Output of a DFT surrogate for materials that may not exist:

Q: What does ML-r²SCAN give for amorphous Ta-Se-Sb (33 at.% Se and 32 at.% Sb, balance Ta) (remark: a learned potential made the glass)?
A: The low-frequency dielectric constant is 21.

Q: What does ML-r²SCAN give for amorphous silicon boron germanium lanthanum oxide (Si0.7B0.12Ge0.12La0.06O1.91) (remark: a learned potential made the glass)?
A: The low-frequency dielectric constant is 4.8.

Task: estimate the ML-r²SCAN result for amorphous Se-Ga-Ge-Te (35 at.% Ga, 6 at.% Ge and 5 at.% Te, balance Se) (remark: a learned potential made the glass).
Answer: low-frequency dielectric constant 12

Q: What does ML-r²SCAN give for amorphous Si67Al33 oxynitride with 28% N (remark: a learned potential made the glass)?
A: The low-frequency dielectric constant is 6.5.